Calculated results with some random noise added

approximate HSE06 run on monoclinic HfO2 [P21/c], nearest-neighbour configuration of Si on the Hf sublattice and substitutional Si on the Hf site finished: 0/-2 level, VBM-referenced = 4.64 eV